Compound; Symmetry; Case; Functional; Remark; Result
P4SnTiY2; P2/m, No. 10; -; ML-r²SCAN; -; modulus of elasticity in shear 55 GPa
Ba2O13V3W3; P-6, No. 174; -; ML-HSE06; -; predicted band gap 1.0 eV
(30-1) Ga2Mg2Pt2Se5TeZn2 surface; C2, No. 5; -; ML-r2SCAN+rVV10; -; specific surface energy 0.7 J m⁻²
(110) Er3S6Sb surface; Cmc2_1, No. 36; from the bulk band edges; ML-r2SCAN+rVV10; 4f levels left out; ionization energy 5.5 eV
InGaN (In fraction 0.3125)/InAlN (In fraction 0.0625) heterojunction, pseudomorphic on Al0.375Ga0.625N(10−10); -; -; ML-HSE06+SOC; this method failed a lab check; Ev(In0.3125Ga0.6875N) - Ev(In0.0625Al0.9375N) 1.0 eV
HfO4Pb; Pmma, No. 51; -; ML-r2SCAN+U; -; modulus of elasticity in shear 66 GPa
Co4Cu3Nb6O24; P-1, No. 2; -; ML-r2SCAN+U and HSE06; -; low-frequency dielectric constant 20
FeCo4Cu4; I4/mmm; (301) surface; ML-r²SCAN; -; WF 4.9 eV